Output of a DFT surrogate for materials that may not exist (not simulated directly)

ML-r²SCAN predicts that amorphous Al51La20Si18B11 oxide (remark: a learned potential made the glass) has a static dielectric constant of 10.1.